Surrogate-model predictions

compound; method; remark; work of separation [J/m²]
TeO3 (0001) [R-3c]/LaBO3 (100) [Pnma] junction; surrogate r2SCAN+rVV10; -; 1.34
FePd (001) [P4/mmm]/PaN (111) [Fm-3m] junction; surrogate r2SCAN+rVV10; -; 3.93
NiAl (110) [Pm-3m]/SrPd5 (11-21) [P6/mmm] junction; surrogate r2SCAN+rVV10; -; 3.04
P63/mmc Ti2AlC(0001) on P63/mmc Zr3Al3C5(0001); surrogate r2SCAN+rVV10; -; 3.45
Zr2Ni (110) [I4/mcm]/Zr3AlN (010) [Cmcm] junction; surrogate r2SCAN+rVV10; -; 3.74
Pt2Ge (10-10) [P-62m]/KCl (110) [Fm-3m] junction; surrogate r2SCAN+rVV10; this method failed a lab check: work of separation; 0.53
Fm-3m YSe(100) on Fm-3m LaS(100); surrogate r2SCAN+rVV10; -; 1.47
Cmcm BaPd(010) on Fm-3m SnTe(110); surrogate r2SCAN+rVV10; this method failed a lab check: work of separation; 1.16
TbZn (100) [Pm-3m]/ThRh3 (111) [Pm-3m] junction; surrogate r2SCAN+rVV10; -; 3.6
Fd-3m LiGa(110) on I-4 ZnIn2Te4(100); surrogate r2SCAN+rVV10; this method failed a lab check: work of separation; 0.9
Sc5Ge3 (10-10) [P63/mcm]/PtAl (100) [P213] junction; surrogate r2SCAN+rVV10; -; 3.2
TmAu (110) [Pm-3m]/CdSnAs2 (110) [I-42d] junction; surrogate r2SCAN+rVV10; this method failed a lab check: work of separation; 1.82
Pr2O2S (01-11) [P-3m1]/As2Te3 (001) [C2/m] junction; surrogate r2SCAN+rVV10; -; 0.53
YB2 (10-11) [P6/mmm]/K2S (111) [Fm-3m] junction; surrogate r2SCAN+rVV10; this method failed a lab check: work of separation; 0.48
Hf5Te4 (110) [I4/m]/PrH2 (110) [Fm-3m] junction; surrogate r2SCAN+rVV10; -; 1.06
TmIn3 (111) [Pm-3m]/DyH2 (111) [Fm-3m] junction; surrogate r2SCAN+rVV10; -; 1.6
P63/mmc WB2(0001) on I4/mmm NbGa3(001); surrogate r2SCAN+rVV10; -; 4.87
Pm-3m NbIr3(111) on Fm-3m Cu(111); surrogate r2SCAN+rVV10; -; 4.01
P63/mmc Ti2AlN(0001) on I4/mmm MoSi2(110); surrogate r2SCAN+rVV10; -; 5.06
SrMg (110) [Pm-3m]/TiSi (001) [Pnma] junction; surrogate r2SCAN+rVV10; -; 1.78
Cu3TaS4 (110) [P-43m]/BaTiO3 (110) [P4mm] junction; surrogate r2SCAN+rVV10; -; 1.03
NdTe (100) [Fm-3m]/Si2CN4 (100) [Aea2] junction; surrogate r2SCAN+rVV10; this method failed a lab check: work of separation; 1.23
C2/c SrAl4O7(110) on Cmc21 BaZnF4(110); surrogate r2SCAN+rVV10; -; 1.44
Im-3m W(110) on P4/nmm PrSF(001); surrogate r2SCAN+rVV10; this method failed a lab check: work of separation; 1.91
Mo3Ga (100) [Pm-3n]/PdSi (101) [Pnma] junction; surrogate r2SCAN+rVV10; -; 3.87
Ir (111) on anatase-structured TiO2 (001); surrogate r2SCAN+rVV10; this method failed a lab check: a work of adhesion's change between two substrates; 1.34
ZnTe (100) [F-43m]/Ga4GeO8 (001) [C2/m] junction; surrogate r2SCAN+rVV10; -; 0.75
Cu3Sn (100) [Pmmn]/LaRh (111) [Cmcm] junction; surrogate r2SCAN+rVV10; -; 2.04
NiMnSb (111) [F-43m]/Zr5Te6 (11-20) [P-3m1] junction; surrogate r2SCAN+rVV10; -; 1.93
MnIr (101) [P4/mmm]/CrB4 (001) [Pnnm] junction; surrogate r2SCAN+rVV10; -; 4.51
SrTl (111) [Pm-3m]/RuP2 (010) [Pnnm] junction; surrogate r2SCAN+rVV10; this method failed a lab check: work of separation; 1.83
CuGaS2 (101) [I-42d]/TlBr (110) [Pm-3m] junction; surrogate r2SCAN+rVV10; -; 0.52